Approximate values from a learned model for materials that may not exist (not first-principles results).

Ba3Cu3Ag3Ge10Pd4 (space group P2/m) was studied in ML-r2SCAN, where its electron-phonon resistivity at 300 K equals 39.8 μΩ-cm.